Machine-learning estimates, not calculations

{"compound": "HfO2", "space_group": "Pca21", "system": "C on Hf's site next to W on Hf's site", "method": "ML-predicted HSE", "binding energy E_b (energy cost of separating the pair) for Fermi energy at the conduction band edge [eV]": -1.33}
{"compound": "h-boron nitride", "space_group": "P6_3/mmc", "system": "(Ga_B–C_B) defect complex", "method": "estimated HSE", "binding energy E_b (energy cost of separating the pair) for Fermi energy at the valence band edge [eV]": 0.42}
{"compound": "β-gallia", "space_group": "C2/m", "system": "(Ba_Ga–Al_Ga) defect complex", "method": "ML-HSE", "remark": "shallow levels aren't counted", "charge-state transition level (0/1+) referenced to the VBM [eV]": 0.97}
{"compound": "zinc-blende Si0.5Ge0.5", "space_group": "F-43m", "system": "(Si_i–N_Ge) defect complex, an ordered alloy", "method": "estimated HSE", "binding energy E_b (energy cost of separating the pair) for N_Ge (q = -1) + Si_i (q = 0) → (N_Ge-Si_i) (q = -1) [eV]": 2.57}
{"compound": "α-germanium", "system": "(Ge_i–Se_Ge) defect complex", "method": "estimated HSE", "binding energy E_b (energy cost of separating the pair) for Se_Ge (q = +2) + Ge_i (q = 0) → (Se_Ge-Ge_i) (q = +2) [eV]": 0.58}
{"compound": "wurtzite GaN", "space_group": "P63mc", "system": "Y on Ga's site next to interstitial H", "method": "ML-estimated HSE", "binding energy E_b (energy cost of separating the pair) for Y_Ga (q = 0) + H_i (q = +1) → (Y_Ga-H_i) (q = +1) [eV]": 0.54}
{"compound": "rock-salt zirconium(III) nitride", "system": "vacancy-assisted diffusion of substitutional Pt on N sites", "method": "surrogate r²SCAN", "migration barrier [eV]": 3.88}
{"compound": "zinc-blende boron monoarsenide", "system": "Au hopping between interstitial positions, singly negative", "method": "surrogate r²SCAN", "migration barrier [eV]": 1.16}
{"compound": "rutile tin(IV) oxide", "system": "(Te_O–Al_Sn) defect complex", "method": "ML-HSE", "binding energy E_b (energy cost of separating the pair) for neutral defects [eV]": 1.68}
{"compound": "anatase titanium(IV) oxide", "system": "(Y_Ti–Cu_Ti) defect complex", "method": "ML-HSE", "binding energy E_b (energy cost of separating the pair) for Cu_Ti (q = -1) + Y_Ti (q = -1) → (Cu_Ti-Y_Ti) (q = -2) [eV]": 0.24}
{"compound": "indium gallium zinc oxide (InGaZnO4)", "space_group": "P2/m", "system": "(S_O–Ag_Ga) defect complex, an ordered alloy", "method": "ML-predicted HSE", "remark": "shallow levels aren't counted", "charge-state transition level (0/2+) referenced to the VBM [eV]": 1.45}
{"compound": "α-quartz silicon(IV) oxide", "system": "(Li_i–Ge_Si) defect complex", "method": "estimated HSE", "remark": "shallow levels aren't counted", "charge-state transition level (1-/1+) referenced to the VBM [eV]": 5.45}
{"compound": "hafnon (hafnium(IV) silicate)", "system": "(V_Hf–Y_Hf) defect complex", "method": "surrogate HSE", "binding energy E_b (energy cost of separating the pair) for Y_Hf (q = -1) + V_Hf (q = -2) → (Y_Hf-V_Hf) (q = -3) [eV]": -0.38}
{"compound": "4H-carborundum", "system": "(Ti_Si–Cl_Si) defect complex", "method": "ML-estimated HSE", "binding energy E_b (energy cost of separating the pair) for Cl_Si (q = +3) + Ti_Si (q = 0) → (Cl_Si-Ti_Si) (q = +3) [eV]": 0.13}
{"compound": "Si", "space_group": "Fd-3m", "system": "W migration by the interstitial mechanism, diamond-cubic, charge 0", "method": "ML-HSE", "migration barrier [eV]": 1.86}
{"compound": "bixbyite indium sesquioxide", "system": "P hopping between interstitial positions, singly positive", "method": "estimated r²SCAN", "migration barrier [eV]": 1.54}
{"compound": "wurtzite AlN", "space_group": "P63mc", "system": "Li on Al's site next to Ta on Al's site", "method": "estimated HSE", "binding energy E_b (energy cost of separating the pair) for Li_Al (q = -2) + Ta_Al (q = 0) → (Li_Al-Ta_Al) (q = -2) [eV]": 0.33}
{"compound": "beta-trisilicon tetranitride", "space_group": "P6_3/m", "system": "(Mg_Si–Ca_Si) defect complex", "method": "estimated HSE", "binding energy E_b (energy cost of separating the pair) for Ca_Si (q = 0) + Mg_Si (q = -1) → (Ca_Si-Mg_Si) (q = -1) [eV]": 1.06}
{"compound": "C", "space_group": "Fd-3m", "system": "interstitial Be next to interstitial H", "method": "ML-estimated HSE", "remark": "shallow levels aren't counted", "charge-state transition level (0/1+) referenced to the VBM [eV]": 2.42}
{"compound": "argutite (germanium oxide)", "system": "(Ga_Ge–Be_Ge) defect complex", "method": "ML-estimated HSE", "binding energy E_b (energy cost of separating the pair) for Be_Ge (q = -2) + Ga_Ge (q = -1) → (Be_Ge-Ga_Ge) (q = -3) [eV]": -0.73}
{"compound": "θ-aluminium oxide", "system": "vacancy-assisted diffusion of substitutional As on O sites, triply positive", "method": "ML-HSE", "migration barrier [eV]": 2.44}
{"compound": "wurtzite beryllium monoxide", "space_group": "P6_3mc", "system": "(K_Be–B_Be) defect complex", "method": "surrogate HSE", "binding energy E_b (energy cost of separating the pair) for B_Be (q = -4) + K_Be (q = -1) → (B_Be-K_Be) (q = -5) [eV]": -1.11}
{"compound": "zinc-blende aluminium arsenide", "system": "vacancy-assisted diffusion of substitutional F on As sites, singly negative", "method": "ML-estimated r²SCAN", "migration barrier [eV]": 2.57}
{"compound": "ordered Hf0.5Zr0.5O2", "space_group": "Pc", "system": "(Sb_Zr–Al_Hf) defect complex, an ordered alloy", "method": "surrogate HSE", "remark": "shallow levels aren't counted", "charge-state transition level (0/1+) referenced to the VBM [eV]": 0.84}